Properties predicted by machine learning for known or invented materials

With ML-r²SCAN+rVV10 with HSE06 band edges, we obtain for Bi(0001)/rutile-type SnO₂(110) an electron barrier of -0.5 eV. Calculations on In(101)/TiO2-terminated cubic perovskite-type SrTiO₃(001) with ML-r²SCAN+rVV10 with HSE06 band edges yield an electron barrier of 0.1 eV. Calculations on Bi(0001)/rhombohedral perovskite-type LaAlO₃(101̄0) with ML-r²SCAN+rVV10 with HSE06 band edges yield an electron barrier of 2.0 eV. With ML-r²SCAN+rVV10 with HSE06 band edges, we obtain for CoAl(110) on YF3(111) (β-YF3 structure) an electron barrier of 3.8 eV. With ML-r²SCAN+rVV10 with HSE06 band edges, we obtain for K(110)/Ca-terminated orthorhombic perovskite-type CaZrO₃(010) an electron barrier of 1.3 eV. With ML-r²SCAN+rVV10 with HSE06 band edges, we obtain for Cu(111)/Sr-terminated orthorhombic perovskite-type SrZrO₃(010) an electron barrier of 2.1 eV. Calculations on Cu(001) on LaOCl(001) (matlockite structure) with ML-r²SCAN+rVV10 with HSE06 band edges yield an electron barrier of 1.6 eV. With ML-r²SCAN+rVV10 with HSE06 band edges, we obtain for Sb(0001)/Zr-terminated orthorhombic perovskite-type SrZrO₃(101) an electron barrier of 2.8 eV. Calculations on CoAl(110)/orthorhombic perovskite-type LaScO₃(100) with ML-r²SCAN+rVV10 with HSE06 band edges yield an electron barrier of 2.3 eV. With ML-r²SCAN+rVV10 with HSE06 band edges, we obtain for In(101)/orthorhombic perovskite-type LaGaO₃(100) an electron barrier of 1.7 eV. With ML-r²SCAN+rVV10 with HSE06 band edges, we obtain for Os(0001)/Sr-terminated orthorhombic perovskite-type SrHfO₃(010) an electron barrier of 2.7 eV. Calculations on Bi(0001)/ilmenite-type ZnTiO₃(101̄4) with ML-r²SCAN+rVV10 with HSE06 band edges yield an electron barrier of 1.1 eV. Calculations on Mg(0001)/β-YF3-type YF₃(111) with ML-r²SCAN+rVV10 with HSE06 band edges yield an electron barrier of 2.8 eV. Calculations on CoAl(110)/zircon-type HfSiO₄(101) with ML-r²SCAN+rVV10 with HSE06 band edges yield an electron barrier of 3.5 eV. Calculations on CuPd(110) on BN(0001) (layered boron nitride structure) with ML-r²SCAN+rVV10 with HSE06 band edges yield an electron barrier of 3.3 eV. With ML-r²SCAN+rVV10 with HSE06 band edges, we obtain for Pd(111)/K2NiF4-type Sr₂TiO₄(001) an electron barrier of 1.5 eV. Calculations on CuAu(101)/BaO-terminated cubic perovskite-type BaTiO₃(001) with ML-r²SCAN+rVV10 with HSE06 band edges yield an electron barrier of 2.4 eV. Calculations on In(101) on SrMoO4(112) (scheelite structure) with ML-r²SCAN+rVV10 with HSE06 band edges yield an electron barrier of 0.9 eV. Calculations on Cu(001) on CaZrO3(001) (orthorhombic perovskite structure) with ML-r²SCAN+rVV10 with HSE06 band edges yield an electron barrier of 1.8 eV. Calculations on Ni(001)/wolframite-type MgWO₄(010) with ML-r²SCAN+rVV10 with HSE06 band edges yield an electron barrier of 0.7 eV. Calculations on Cu₃Au(111)/orthorhombic perovskite-type YAlO₃(010) with ML-r²SCAN+rVV10 with HSE06 band edges yield an electron barrier of 4.2 eV. Calculations on Hf(0001)/fluorite-type ThO₂(111) with ML-r²SCAN+rVV10 with HSE06 band edges yield an electron barrier of 1.5 eV. With ML-r²SCAN+rVV10 with HSE06 band edges, we obtain for Ni(111)/antifluorite-type Li₂O(110) an electron barrier of 3.6 eV. Calculations on CuAu(101) on LiAlO2(100) (γ-LiAlO2 structure) with ML-r²SCAN+rVV10 with HSE06 band edges yield an electron barrier of 2.8 eV. Calculations on Mg(0001)/ZrO2-terminated cubic perovskite-type BaZrO₃(001) with ML-r²SCAN+rVV10 with HSE06 band edges yield an electron barrier of 0.6 eV. Calculations on Tl(0001)/antifluorite-type Li₂O(110) with ML-r²SCAN+rVV10 with HSE06 band edges yield an electron barrier of 3.5 eV. With ML-r²SCAN+rVV10 with HSE06 band edges, we obtain for Pb(111) on KCl(110) (rock salt structure) an electron barrier of 2.8 eV. Calculations on Ag(001)/lithium niobate-type LiNbO₃(112̄0) with ML-r²SCAN+rVV10 with HSE06 band edges yield an electron barrier of 0.7 eV. Calculations on Co(0001)/matlockite-type LaOBr(001) with ML-r²SCAN+rVV10 with HSE06 band edges yield an electron barrier of 1.4 eV. With ML-r²SCAN+rVV10 with HSE06 band edges, we obtain for Pt3Sn(111) on MgWO4(010) (wolframite structure) an electron barrier of 1.3 eV. With ML-r²SCAN+rVV10 with HSE06 band edges, we obtain for Pt(001)/lithium metasilicate-type Li₂SiO₃(100) an electron barrier of 4.0 eV. Calculations on Mo(110)/scheelite-type LiYF₄(101) with ML-r²SCAN+rVV10 with HSE06 band edges yield an electron barrier of 3.7 eV.